| Formula | Symmetry | Method | R(550 nm) [%] |
|---|---|---|---|
| hexagonal Sn₆Au₄Ba | P6̄m2, no. 187 | ML-r2SCAN meta-GGA | 70.3 |
| LaY2ZrO | P4/mmm | ML-r2SCAN meta-GGA | 59.7 |
| MgCu3Fe2 | Cmmm | ML-r2SCAN meta-GGA | 57.7 |
| tetragonal Sn₂Pd₂Y | P4/nmm, no. 129 | ML-r2SCAN meta-GGA | 49.4 |
| orthorhombic Tc₂VAlNb₂ | Cmcm, no. 63 | ML-r2SCAN meta-GGA | 59.9 |
| tetragonal Zr₃Ga₂₁GePd₁₆Rh₇ | I4/mmm, no. 139 | ML-r2SCAN meta-GGA | 51.9 |
| SrIn6As | P4/mmm | ML-r2SCAN meta-GGA | 67.6 |
| cubic Au₇Y | Fm3̄m, no. 225 | ML-r2SCAN meta-GGA | 61.5 |